Estimates, from a fitted model

ML-estimated longitudinal wave velocity [m/s]
CrGaFe11 5533
Au0.7Al0.3Cl3 2226
K2Y2CBr4 3639
Sc3AlZrN 7190
Hf2C3N2 6239